{"formula": "Y3Ir4Tl2", "sg": "I4/mmm", "xc": "ML-r2SCAN meta-GGA", "plasma frequency ωp [eV]": 3.33}
{"formula": "In0.1875Al0.625Ga0.1875P/AlP heterojunction, coherently strained to (110)-oriented Ge", "xc": "ML-HSE06 with spin–orbit coupling", "remark": "this method failed a lab check", "CBM of AlP relative to In0.1875Al0.625Ga0.1875P [eV]": -0.24}
{"formula": "Pt5CaSb", "sg": "P2_1, No. 4", "xc": "ML-r2SCAN meta-GGA", "bulk modulus [GPa]": 160}
{"formula": "melt-quenched amorphous Sn0.91Ge0.09O2", "xc": "ML-r2SCAN+rVV10", "remark": "a learned potential made the glass", "mass density ρm [g/cm³]": 6.39}